All values below are estimates from a machine-learned model of what the named method would give, not calculations or measurements. Some random noise has been added.

This section concerns the Ag(111)/Al2O3(0001) (corundum structure) junction incorporating fluorine at 0.16 monolayer coverage (remark: not checked against measurements), whose impurity-modified work of separation in estimated r²SCAN is about 0.71 J/m².
Modelling Ni(001) on ZrO2(101) (tetragonal zirconia structure) with fluorine impurities at 4.4e14 cm⁻² where the two meet (remark: this method failed a lab check: a work of adhesion's change between two substrates) with estimated r2SCAN+rVV10, one finds that the work of separation is 1.14 J/m².
We report the estimated HSE binding energy (positive if they attract) (between neutral defects) for a Hf atom occupying an Y lattice site adjacent to the O self-interstitial in cubic Y₂O₃ (Ia3̄) as 4.3 eV.
The table lists the estimated r²SCAN energy of segregation (dopant at the optimal interface site minus dopant in the semiconductor) for a single bismuth atom replacing Si at the Rh/SiGe(001) interface (remark: an idealized interface) as about -1.0 eV.
The relaxed film-substrate work of separation obtained with estimated r²SCAN for the Pt(111)/B-terminated TiB2(0001) (aluminium diboride type) junction incorporating 1/4 ML of sulfur (remark: not checked against measurements) is about 1.6 J/m².
For the relaxed film-substrate work of separation of the W(110)-on-CaZrO3(001) (orthorhombic perovskite type) interface carrying chlorine at 0.50 monolayer coverage (remark: this method failed a lab check: a work of adhesion's change between two substrates), estimated r2SCAN+rVV10 yields 0.4 J/m².
The value we adopt for the estimated HSE pair binding energy for neutral defects (isolated defects minus complex) of a defect pair of tantalum at an interstitial site and iron at an interstitial site (Taᵢ–Feᵢ) in zinc-blende Si₀.₅Ge₀.₅ (ordered alloy phase) is 1.45 eV.
Our estimated r2SCAN+rVV10 estimate of the relaxed film-substrate work of separation for Cu(001) on Mo2N(001) (anti-anatase type) with 5.5 atoms of sulfur per square nanometre between them (remark: this method has passed no lab check, and failed one on pairs that react) is 1.51 J/m².
Note on a vacancy of O next to interstitial Cu in rutile GeO2 (P42/mnm): binding energy Eb (neutral defects, positive = bound) with estimated HSE is 2.3 eV.
